Rough figures, taken from calculations and perturbed at random.

Within the approximate r2SCAN+rVV10 with HSE06 band edges approximation, the band offset VBM(InAs) − VBM(ScNbO4) for ScNbO4(110) with an InAs(110) overlayer takes the value about 3.54 eV.
The approximate DFT-r2SCAN value of the upper limit of the migration energy for three-dimensional diffusion for migration of the Co interstitial in zircon-type ZrSiO4 (+1 charge state, unpaired electrons: 2) (remark: By the program's test, r2SCAN's top is a crossing of two electronic states, and not a smooth saddle) is 2.72 eV.
Applied to interstitial bromine at the interface of Si0.75Ge0.25 grown on (110)-oriented silicon (1.19×10¹⁴/cm²) (remark: another sort of site lies lower; the alloy is an ordered stand-in), approximate DFT-r2SCAN gives the ΔE (interstitial in Si0.75Ge0.25 interior minus main interface site) as about -0.03 eV.
Approximate DFT-r2SCAN | interfacial Sn occupying Al or Ga lattice sites in the AlN/GaN(0001) heterostructure (2.85×10¹⁴/cm²) | interfacial segregation energy relative to bulk GaN | 0.10 eV
With exchange and correlation described by approximate r2SCAN with HSE06 band edges, the electron barrier height for Ir on ZnO(10-10) (remark: this method failed its lab check) is 0.17 eV.
According to approximate DFT-HSE06, the interfacial segregation energy relative to bulk Si0.5Ge0.5 for the Si0.5Ge0.5/Si(110) heterostructure with an interfacial Ge or Si atom replaced by N (1.19×10¹⁴/cm²) (remark: another sort of site lies lower; the alloy is an ordered stand-in) equals about -0.01 eV.
